Note: every value here is a machine-learned estimate of the named method's result; none was calculated or measured. Some random noise has been added.

Checked the surrogate hybrid DFT (HSE06) total binding energy for a vacancy with one C and one Zn on neighbouring lattice sites in diamond cubic Si (Fd-3m) (remark: all defects neutral) and got about 2.18 eV.
We consider Sb on a host lattice site where PdTe meets SiGe(100) (remark: an idealized interface), for which the surrogate DFT (r2SCAN) bulk-to-interface segregation energy is about -1.03 eV.
As for an overlayer of Sb(0001) on TaSi2(10-11) (C40 type) with 1.0e15 Al atoms per square centimetre at the buried interface (remark: not checked against measurements), the work of separation (relaxed separated slabs minus the joined interface, per unit area, with the impurity on its preferred side) with surrogate DFT (r2SCAN) comes out at 0.4 J m-2.
With surrogate r²SCAN+rVV10, the work of separation for Pt(001) on Li-terminated LiAlO2(101) (γ-LiAlO2 type) with 4.0 atoms of N per square nanometre trapped beneath the film (remark: this method failed a lab check: a work of adhesion's change between two substrates) is about 0.9 J m-2.
For TiN(001) deposited over 3.9 O atoms per square nanometre on CoSi(001) (FeSi type) (remark: this method has passed no lab check, and failed one on pairs that react), the surrogate r²SCAN+rVV10 relaxed adhesion energy (work per area to split the interface, minimized over which surface keeps the impurity) is 2.0 J m-2.
Next is a vacancy–antimony defect pair (Va_Al–Sb_Al) in AlAs, where surrogate hybrid DFT (HSE06) puts the binding energy of the complex (neutral defects, isolated defects minus complex) at 2.5 eV.
Surrogate r²SCAN+rVV10 work of separation for Ru(0001)/Si-terminated La2SiO5(010) (X1 oxyorthosilicate type) with 8.1e14 O atoms per square centimetre between film and substrate (remark: this method failed a lab check: a work of adhesion's change between two substrates): 1.0 J m-2.
Surrogate hybrid DFT (HSE06) | interstitial Ag next to interstitial W in zinc-blende AlAs (F-43m) | E_bind for neutral pair from neutral constituents (positive = bound) | 0.3 eV
Density functional theory with surrogate hybrid DFT (HSE06) puts the defect-pair binding energy for WS2 monolayer containing an extra Cu atom on the monolayer and Nb on the W sublattice as nearest neighbours (remark: all defects neutral) at 2.2 eV.
In the surrogate hybrid DFT (HSE06) description of Ge on Ga's site next to interstitial Au in zinc-blende GaSb (F-43m), the binding energy of the complex (neutral defects, isolated defects minus complex) is 0.4 eV.
For a system consisting of an extra Zr atom between lattice sites located at the SiGe(100)/Cr3Si boundary (remark: an idealized interface), the surrogate DFT (r2SCAN) segregation energy (energy change on moving the dopant from inside the semiconductor to its most stable interface site) is -2.8 eV.
When the W(110)/TiSi-terminated Ti5Si3(10-11) (Mn5Si3 type) stack with Zr at a coverage of 1/2 ML between the layers (remark: not checked against measurements) is treated with surrogate DFT (r2SCAN), the relaxed work of separation (cost per unit area of detaching the film, with the impurity on the more favourable face) is about 3.2 J m-2.
If you need the interfacial work of separation for a film of Pb(001) on N-terminated Ti3AlN(001) (antiperovskite type) with 4.5 Cl atoms per square nanometre at the interface (remark: not checked against measurements), surrogate DFT (r2SCAN) gives about 0.2 J m-2.
At the surrogate hybrid DFT (HSE06) level, the complex binding energy (neutral defects, isolated defects minus complex) for a silicon-for-calcium substitution adjacent to an interstitial chromium atom in CaF<sub>2</sub> (calcium fluoride) (Fm-3m, cubic) is about 1.47 eV.
